hexagonal La3MgAlS7 in P63 was studied in ML-r2SCAN, where its electronic dielectric constant equals 5.91. monoclinic SrAgScSe3 in P21/m was studied in ML-r²SCAN and r²SCAN+rVV10, where its electronic dielectric constant equals 7.29. GdNiSb in F-43m was studied in ML-HSE06, where its electronic dielectric constant equals 16.0. Within ML-r2SCAN, tetragonal Bi2Si2S7 in P42/mnm is found to have an ion-clamped dielectric constant (r²SCAN) of 6.95. triclinic CuBe2AlTe4 in P-1 was studied in ML-r²SCAN and r²SCAN+rVV10, where its electronic dielectric constant equals 7.68. Within ML-HSE06, triclinic Cs2Se2O7 in P-1 is found to have an electronic dielectric constant of 2.40. rhombohedral AgRhSe2 in R-3m was studied in ML-r2SCAN, where its electronic dielectric constant equals 13.8. Within ML-HSE06, monoclinic Na2CuW2O8 in P21 is found to have an electronic dielectric constant of 3.75. orthorhombic CaCd2O3 in Cmcm was studied in ML-r2SCAN, where its ion-clamped dielectric constant (r²SCAN) equals 4.25. Within ML-r2SCAN, Ba3Ti2ZrO9 in P-3m1 is found to have an electronic dielectric constant of 5.39. tetragonal BiAgSnF6 in P42nm was studied in ML-HSE06, where its electronic dielectric constant equals 2.89. rhombohedral Sr3Sb2O8 in R-3m was studied in ML-r2SCAN, where its electronic dielectric constant equals 3.29.